Output of a DFT surrogate (not simulated directly):

[ML-r²SCAN] CuMg14Sc (No. 123): atomisation energy per atom = 1.9 eV atom⁻¹
[ML-r²SCAN] BaGdIn (I4/mmm): atomisation energy per atom = 3.2 eV atom⁻¹
[ML-r²SCAN] Mn6Ca4O19 (No. 164): atomisation energy per atom = 5.0 eV atom⁻¹
[ML-r²SCAN] Hf3MoC4 (R-3m): atomisation energy per atom = 7.7 eV atom⁻¹
[ML-r²SCAN] In2LaBa3 (No. 26): atomisation energy per atom = 2.9 eV atom⁻¹
[ML-r²SCAN] Ru14Co7Al17Sc4Hf8 (No. 164): atomisation energy per atom = 5.7 eV atom⁻¹
[ML-r²SCAN] Gd3SiC (No. 221): atomisation energy per atom = 5.4 eV atom⁻¹
[ML-r²SCAN] BiSr (No. 12): atomisation energy per atom = 3.0 eV atom⁻¹
[ML-r²SCAN] Sb2Ga3 (No. 164): atomisation energy per atom = 2.8 eV atom⁻¹
[ML-r²SCAN] BeGaAg2O4 (No. 82): atomisation energy per atom = 4.3 eV atom⁻¹
[ML-r²SCAN+rVV10] TiBa2S5 (No. 14): atomisation energy per atom = 5.0 eV atom⁻¹
[ML-r²SCAN+rVV10] AlIn2Zn4Li3Se10 (No. 1): atomisation energy per atom = 3.3 eV atom⁻¹
[ML-r²SCAN+rVV10] CeRaI6 (No. 163): atomisation energy per atom = 3.4 eV atom⁻¹
[ML-r²SCAN] AlCo3V2 (No. 65): atomisation energy per atom = 4.8 eV atom⁻¹
[ML-r²SCAN] In2MgSe4 (No. 121): atomisation energy per atom = 3.3 eV atom⁻¹
[ML-r²SCAN] Ir5OsW2 (No. 38): atomisation energy per atom = 7.7 eV atom⁻¹